Predictions of a model fitted to DFT for possibly hypothetical materials

[ML-DFT-r2SCAN] Ga2PdSr2 in C2/m, No. 12: cohesive energy per atom = 3.24 eV/atom
[ML-DFT-r2SCAN] TiSr6Na4GeO12 in Immm, No. 71: cohesive energy per atom = 4.98 eV/atom
[ML-DFT-r2SCAN] Nb2Sr3As4 in I4mm, No. 107: cohesive energy per atom = 4.24 eV/atom
[ML-DFT-r2SCAN] Cu3YSb2 in C2/m, No. 12: cohesive energy per atom = 3.84 eV/atom
[ML-DFT-r2SCAN] Al2BeSiP4 in I-4, No. 82: cohesive energy per atom = 4.22 eV/atom
[ML-DFT-r2SCAN] MgScSrAu in P-6m2: cohesive energy per atom = 3.12 eV/atom
[ML-DFT-r2SCAN] Ca3CuW in P21/c: cohesive energy per atom = 3.42 eV/atom
[ML-DFT-r2SCAN] CoZr5Sb3 in P6_3/mcm, No. 193: cohesive energy per atom = 5.29 eV/atom
[ML-r²SCAN+rVV10] Li2Pd3CdH3 in P-62m: cohesive energy per atom = 3.08 eV/atom
[ML-DFT-r2SCAN] PtLaSr2 in P4mm, No. 99: cohesive energy per atom = 3.84 eV/atom
[ML-DFT-r2SCAN] LuSrO2 in P-6m2, No. 187: cohesive energy per atom = 5.97 eV/atom
[ML-r²SCAN+rVV10] Gd4Zn2Mo3P6 in P21: cohesive energy per atom = 5.03 eV/atom